Estimates for ideal, clean interfaces

orthorhombic CaAg(001)/tetragonal PrOCl(001) stack by ML-estimated r2SCAN+rVV10 (remark: this method failed a lab check: work of separation) → work of separation 0.48 J/m2
cubic TmAu(111)/TiSi2(001) (Fddd) stack by ML-estimated r2SCAN+rVV10 → work of separation 2.75 J/m2
P6/mmm ThIr5(0001) on P42/mnm IrO2(100) by ML-estimated r2SCAN+rVV10 → work of separation 3.72 J/m2
V-terminated VB2(0001) covered by CuAu(101) by ML-estimated r2SCAN+rVV10 (remark: this method has passed no lab check, and failed one on pairs that react) → work of separation 4.05 J/m2
cubic V3Si(110)/cubic LaPd3(110) stack by ML-estimated r2SCAN+rVV10 → work of separation 4.26 J/m2
tetragonal TiGa3(001)/trigonal MgAl2C2(0001) stack by ML-estimated r2SCAN+rVV10 (remark: this method failed a lab check: work of separation) → work of separation 1.79 J/m2
MAX-phase Ti2GaN(0001)/cubic LaRu2(100) stack by ML-estimated r2SCAN+rVV10 → work of separation 4.09 J/m2
cubic ZrIr3(100)/cubic IrP3(100) stack by ML-estimated r2SCAN+rVV10 (remark: this method failed a lab check: work of separation) → work of separation 4.77 J/m2
cubic LaS(100)/CsCl-type VTc(110) stack by ML-estimated r2SCAN+rVV10 → work of separation 2.14 J/m2
cubic YPt3(110)/antifluorite K2Te(110) stack by ML-estimated r2SCAN+rVV10 (remark: this method failed a lab check: work of separation) → work of separation 1.5 J/m2
Ta2O5(111) covered by Re(0001) by ML-estimated r2SCAN+rVV10 (remark: this method failed a lab check: a work of adhesion's change between two substrates) → work of separation 1.4 J/m2
Fd-3m YIr2(111) on P21/m ZrSe3(001) by ML-estimated r2SCAN+rVV10 (remark: this method failed a lab check: work of separation) → work of separation 2.22 J/m2